Surrogate-model predictions

Q: What does ML-r2SCAN+rVV10 give for a film of monoclinic Nb2Se(001) on CuAu-type NbIr(101)?
A: The interfacial work of separation is 2.1 J/m2.

Q: What does ML-r2SCAN+rVV10 give for a film of Cu3Au-type NbIr3(111) on orthorhombic InBr(010) (remark: this method failed a lab check: work of separation)?
A: The interfacial work of separation is 1.4 J/m2.

Q: What does ML-r2SCAN+rVV10 give for a film of orthorhombic ScSi(010) on D03-ordered Fe3Al(110)?
A: The interfacial work of separation is 2.9 J/m2.

Task: estimate the ML-r2SCAN+rVV10 result for a film of Td-TaIrTe4(001) on orthorhombic AuSn4(001).
Answer: interfacial work of separation 0.5 J/m2